Properties predicted by machine learning for materials that may not exist.

GaNaRb₂S₄ (space group Fddd) / ML-r2SCAN+rVV10 / electron density of states mass: 1.34 m_e